Estimates for ideal, clean interfaces

When a Nb5Se4(110)/NbP(001) stack is calculated with ML-predicted r²SCAN+rVV10, the work of separation W_sep is 2.84 J/m^2. We ran ML-predicted r²SCAN+rVV10 on P63/mmc Ta4AlC3(0001) on Pm-3m TbHg(100) and found that its work of separation W_sep is 3.35 J/m^2. We ran ML-predicted r²SCAN+rVV10 on P63/mmc Ti(10-10) on P63/mmc Sc2O2S(0001) (remark: this method failed a lab check: work of separation) and found that its work of separation W_sep is 2.04 J/m^2. When a Fe(111)/CaAgP(0001) stack is calculated with ML-predicted r²SCAN+rVV10 (remark: this method failed a lab check: work of separation), the work of separation W_sep is 1.65 J/m^2.